Surrogate-model predictions for real and hypothetical materials (not first-principles results)

LaZn(110) contact to In₂O₃(110) / ML-r2SCAN+rVV10 with HSE06 band edges (remark: this method failed a lab check) / φBn -0.56 eV
MoGe₂(001) contact to Si₂N₂O(110) / ML-r2SCAN+rVV10 with HSE06 band edges (remark: this method failed a lab check) / φBn 3.91 eV
Pd₂Si(10-10) contact to BaS(100), coincidence cell 2 / ML-r2SCAN+rVV10 with HSE06 band edges (remark: this method failed a lab check) / φBn 0.84 eV
CoPt(100) contact to Ba₂OTe(001) / ML-r2SCAN+rVV10 with HSE06 band edges (remark: this method failed a lab check) / φBn 0.46 eV
TaMoN(001) contact to Zn₃P₂(101) / ML-r2SCAN+rVV10 with HSE06 band edges (remark: this method failed a lab check) / φBn 0.72 eV
Sc₂C(0001) contact to CaMg₂N₂(10-11) / ML-r2SCAN+rVV10 with HSE06 band edges (remark: this method failed a lab check) / φBn 1.47 eV
VH₂(110) contact to CaSc₂O₄(100) / ML-r2SCAN+rVV10 with HSE06 band edges (remark: this method failed a lab check) / φBn 1.83 eV
Zn(0001) contact to BaI₂(100) / ML-r2SCAN+rVV10 with HSE06 band edges (remark: this method failed a lab check) / φBn 1.28 eV
VH₂(111) contact to triclinic HfZrO₄(110) [baddeleyite (110)] / ML-r2SCAN+rVV10 with HSE06 band edges (remark: this method failed a lab check) / φBn 1.84 eV
Hf(0001) contact to BaSnO₃(110), coincidence cell 3 / ML-r2SCAN+rVV10 with HSE06 band edges (remark: this method failed a lab check) / φBn -0.84 eV
Nb₂Se₃(10-1) contact to Ca₂SnO₄(010) / ML-r2SCAN+rVV10 with HSE06 band edges (remark: this method failed a lab check) / φBn 1.36 eV
Pm-3m ScAl3(110) on I4/mmm Ba2HfS4(001) / ML-r2SCAN+rVV10 with HSE06 band edges (remark: this method failed a lab check) / φBn -0.74 eV